A (110)-oriented surface of VPd2LaO6 (#62) was studied in ML-r2SCAN, where its valence band maximum below the vacuum level equals 5.1 eV.
monolayer Sb2Te3 on Cd(10-10) was studied in ML-r2SCAN+rVV10, where its unrelaxed interfacial cleavage energy equals 0.5 J/m².